Estimated by a model fitted to DFT

ML-r²SCAN+rVV10 gives Pt3Sn(111) on CeO2(110) (fluorite structure) (remark: this method failed a lab check: a work of adhesion's change between two substrates) a work of separation of 1.11 J/m². ML-r²SCAN+rVV10 predicts that P63/mmc Be(0001) on R-3m B6As(01-12) (remark: this method failed a lab check: work of separation) has a work of separation of 2.67 J/m². ML-r²SCAN+rVV10 predicts that HfIr3(100) (Pm-3m) deposited on LiZnP(110) (F-43m) (remark: this method failed a lab check: work of separation) has a work of separation of 3.75 J/m². ML-r²SCAN+rVV10 gives I41/amd MoB(001) on P42/mnm MgF2(100) (remark: this method failed a lab check: work of separation) a work of separation of 0.81 J/m². ML-r²SCAN+rVV10 gives LaB6(111) (Pm-3m) deposited on CsCl(110) (Pm-3m) (remark: this method failed a lab check: work of separation) a work of separation of 0.4 J/m². ML-r²SCAN+rVV10 gives P63/mmc Ti2InN(0001) on Fd-3m YNi2(111) a work of separation of 3.46 J/m². ML-r²SCAN+rVV10 predicts that Fm-3m ZrC(100) on P63/mmc Be(0001) has a work of separation of 2.3 J/m². ML-r²SCAN+rVV10 predicts that I4/mcm Hf2Ge(211) on P63/mmc Ti2AlN(0001) has a work of separation of 4.12 J/m². ML-r²SCAN+rVV10 gives C2/m Pt3Si(10-1) on Pm-3m ZrRh3(110) a work of separation of 4.67 J/m². ML-r²SCAN+rVV10 gives P42/mnm CrO2(100) on Pbcn BiVO4(010) (remark: this method failed a lab check: work of separation) a work of separation of 1.03 J/m². ML-r²SCAN+rVV10 gives Hf(10-11) (P6_3/mmc) deposited on CoGe2(110) (Cmce) a work of separation of 4.3 J/m². ML-r²SCAN+rVV10 gives P21/c Pd7Se2(100) on P-31m Ta2N(10-10) a work of separation of 3.93 J/m². ML-r²SCAN+rVV10 predicts that LaSb(100) (Fm-3m) deposited on NbGa3(112) (I4/mmm) has a work of separation of 1.48 J/m². ML-r²SCAN+rVV10 gives P21/c MoO2(100) on Fm-3m Cu(110) a work of separation of 1.56 J/m². ML-r²SCAN+rVV10 gives Nb3B4(001) (Immm) deposited on RuB2(110) (Pmmn) a work of separation of 4.59 J/m². ML-r²SCAN+rVV10 gives V5Si3(110) (I4/mcm) deposited on BaZrO3(110) (Pm-3m) (remark: this method failed a lab check: work of separation) a work of separation of 2.05 J/m².